{"formula": "Na3NbO4", "sg": "I-43m, No. 217", "xc": "ML-r2SCAN, quasi-harmonic to first order", "mean linear thermal expansion at 300 K by r2SCAN [10⁻⁶/K]": 20.1}
{"formula": "ordered Al0.5Ga0.5Zn0.5Cd0.5AgO3", "sg": "P3, No. 143", "xc": "ML-r2SCAN", "bulk modulus [GPa]": 130}
{"formula": "SnF2(1 1 0) surface", "sg": "P4_2/mnm, No. 136", "xc": "ML-r2SCAN+U+rVV10", "ionization potential [eV]": 6.00}
{"formula": "Cd(0001) on MoSi-ended Mo3Si(001) (A15 structure)", "xc": "ML-r2SCAN+rVV10", "remark": "this method failed a lab check", "work of separation [J/m²]": 2.11}
{"formula": "Yb5Cr2Co2Si14", "sg": "Cmcm, No. 63", "xc": "ML-r2SCAN", "plasma frequency [eV]": 1.61}
{"formula": "Mo3Ga/alumina stack", "xc": "ML-r2SCAN", "remark": "a learned potential made the glass; this method failed a lab check", "effective work function [eV]": 4.07}
{"formula": "Be6Ge2SiO12", "sg": "P-1", "xc": "ML-r2SCAN", "bulk modulus [GPa]": 165}
{"formula": "Co11O15N", "sg": "R3, No. 146", "case": "hydrogen substitutional on oxygen", "xc": "ML-HSE06", "remark": "further charges may be stable", "transition level above valence band (0/-1) [eV]": 2.25}